Estimated by a model fitted to DFT

Calculations on Ni migration by the interstitial mechanism in Cu2O in Pn-3m (cuprite, charge +2) with ML-r2SCAN meta-GGA yield a migration barrier of 0.72 eV.
Calculations on B_i migration in Si (silicon) in Fd-3m (diamond-cubic, 3+ charge state) with estimated HSE06 hybrid DFT yield a migration barrier of 0.53 eV.
Calculations on vacancy-mediated Ta diffusion on the Ga sublattice in GaP (gallium phosphide) in F-43m (zinc-blende, 1- charge state) with surrogate r2SCAN meta-GGA yield a migration barrier of 2.2 eV.
Calculations on Co_i migration in CaF2 (calcium fluoride) in Fm-3m (fluorite-type, 3+ charge state) with ML-r2SCAN meta-GGA yield a migration barrier of 2.49 eV.